Estimated by a model fitted to DFT

Formula & Space group & System & Functional & Result \\
\hline
2H-MoS2 & P63/mmc & Ta_Mo-Zr_Mo pair & ML-HSE06 & E_B (neutral) -0.16 eV \\
3C-SiC & - & Ta in interstitial configuration carrying total charge +3 & ML-predicted r2SCAN & migration enthalpy 2.07 eV \\
rhombohedral TaLiO3 & R3c & interstitial vanadium diffusion, triply positive & estimated r²SCAN & migration barrier 2.21 eV \\
HfZrO4 & Pc & Fe at a Hf site paired with interstitial Hf, an ordered alloy & surrogate HSE06 & energy released by the reaction Fe_Hf(-2) + Hf_i(-1) → Fe_Hf–Hf_i(-3) 1.22 eV \\